At the ML-r2SCAN with HSE06 band edges level, IrGa deposited on 6H-SiC(0001) (remark: this method failed a lab check) shows a Schottky barrier to the conduction band of 1.37 eV.

At the ML-r2SCAN with HSE06 band edges level, ScCu deposited on β-Ga2O3(001) (remark: this method failed a lab check) shows a Schottky barrier to the conduction band of -0.10 eV.

At the ML-r2SCAN with HSE06 band edges level, TaV2 deposited on cadmium selenide (000-1) (remark: this method failed a lab check) shows a Schottky barrier to the conduction band of 0.17 eV.

At the ML-r2SCAN with HSE06 band edges level, titanium monoboride deposited on gallium antimonide (001) (remark: this method failed a lab check) shows a Schottky barrier to the conduction band of 0.41 eV.

At the ML-r2SCAN with HSE06 band edges level, LaIr2 deposited on silicon(110) (remark: this method failed a lab check) shows a Schottky barrier to the conduction band of 0.57 eV.

At the ML-r2SCAN with HSE06 band edges level, Au5Sn deposited on zinc oxide (0001) (remark: this method failed a lab check) shows a Schottky barrier to the conduction band of -0.06 eV.

At the ML-r2SCAN with HSE06 band edges level, Co3B on β-Ga2O3(100) (remark: this method failed a lab check) shows a Schottky barrier to the conduction band of 0.35 eV.

According to ML-r2SCAN with HSE06 band edges, HfGe deposited on AlGaN2(10-10) (remark: this method failed a lab check) has a Schottky barrier to the conduction band of 1.47 eV.

At the ML-r2SCAN with HSE06 band edges level, Ni3Sn4 on β-Ga2O3(001) (remark: this method failed a lab check) shows a Schottky barrier to the conduction band of 1.03 eV.

According to ML-r2SCAN with HSE06 band edges, FeNi3 deposited on c-BN(001) (remark: this method failed a lab check) has a Schottky barrier to the conduction band of 3.49 eV.

At the ML-r2SCAN with HSE06 band edges level, ruthenium deposited on 3C-SiC(110) (remark: this method failed a lab check) shows a Schottky barrier to the conduction band of 0.66 eV.

According to ML-r2SCAN with HSE06 band edges, La4Rh3 on GaSb(001) (remark: this method failed a lab check) has a Schottky barrier to the conduction band of 0.03 eV.

According to ML-r2SCAN with HSE06 band edges, copper monotelluride deposited on F-terminated diamond(001) (remark: this method failed a lab check) has a Schottky barrier to the conduction band of 1.50 eV.

According to ML-r2SCAN with HSE06 band edges, TiCu2Al on AlN(000-1) (remark: this method failed a lab check) has a Schottky barrier to the conduction band of 2.32 eV.

According to ML-r2SCAN with HSE06 band edges, thulium deposited on SiGe(001) (remark: this method failed a lab check; 4f levels left out) has a Schottky barrier to the conduction band of 0.20 eV.

At the ML-r2SCAN with HSE06 band edges level, molybdenum phosphide deposited on silicon(111), with segregated Sn (remark: this method failed a lab check) shows a Schottky barrier to the conduction band of 0.45 eV.